Learned estimates of DFT results for real and hypothetical materials (not first-principles results).

At the ML model of the study of adsorption in HSE06+D4 (starting from r2SCAN's structures) level, the (112) facet of TiRe₂Si₂ (I4/mmm) shows a HCOO adsorption energy (HSE06+D4) of -2.61 eV.